Surrogate-model predictions for possibly hypothetical materials (not first-principles results)

Task: estimate the ML-r2SCAN result for amorphous HfO2 with a crystalline TiAlN2 overlayer, with 7 O/nm² at the interface (remark: a learned potential made the glass; this method failed a lab check).
Answer: effective metal work function 5.55 eV